Approximate values from a learned model (not first-principles results)

ML-r2SCAN+rVV10 run on (0001)-oriented HfMnZn2 surface (P-3m1) finished: work function = 4.23 eV
ML-HSE run on Pb5Ga6O14 (Cmc2_1), vanadium on the lead site (remark: further charges may be stable) finished: ε(+/0) − E_v = 2.59 eV
ML-r²SCAN run on amorphous SiO2–HfO2 dielectric stack incorporating a layer of Ce–Ti–O with cation fractions of 75% Ce and 25% Ti (remark: a learned potential made the glass; this method failed a lab check; the HfO2 is largely crystalline) finished: V_t shift = -0.449 V
ML-r²SCAN run on VTc2Ni (C2/m) finished: bulk modulus B_0 = 272 GPa
ML-r²SCAN run on Rb7LiNb8O24 (P1) finished: r2SCAN-BTE orientationally averaged lattice thermal conductivity at 300 K in the isotopically pure limit = 1.64 W/(m K)
ML-r2SCAN+rVV10 run on Ti(11-20)–monolayer WSe2 interface finished: unrelaxed separation energy per unit area = 1.73 J/m2
ML-r²SCAN run on K4Bi3SbO12 (P-1) (remark: without LO-TO splitting) finished: highest Γ-point phonon frequency = 657 1/cm
ML-r2SCAN with hybrid band edges run on a-Y0.6Ca0.4O1.3 on top of GaN (remark: a learned potential made the glass; this method failed a lab check) finished: conduction band step from the semiconductor to the insulator = 1.33 eV
ML-GGA-PBEsol run on ScFe4Au8 (I4/mmm) finished: ρ(300 K) = 22.1 μΩ cm
ML-r2SCAN+rVV10 run on alpha-uranyl hydroxide, at a temperature of 300 K finished: κ_L (isotopically pure) = 7.6 W/(m K)
ML-r2SCAN+U run on Sr2Mo(NiO3)2 (R-3m) finished: heat of formation = -2.13 eV/atom
ML-r2SCAN+rVV10 run on CsKCa2As2 (P4mm) finished: r2SCAN-BTE orientationally averaged lattice thermal conductivity at 300 K in the isotopically pure limit = 1.43 W/(m K)
ML-r²SCAN run on Cu2UTeO8 (P-1), neutral oxygen vacancy, O-rich finished: formation enthalpy = 1.99 eV
ML-r2SCAN+rVV10 run on Fm-3m HfB12(100) on P63mc PbI2(0001) [4H polytype] (remark: this method failed a lab check) finished: W_sep = 0.37 J/m2
ML-r2SCAN+rVV10 run on Ta(110) deposited on rock salt-type NaCl(110) (remark: this method failed a lab check) finished: W_sep = 0.67 J/m2
ML-r²SCAN run on B18C5N17 (I-4) finished: modulus of rigidity = 249 GPa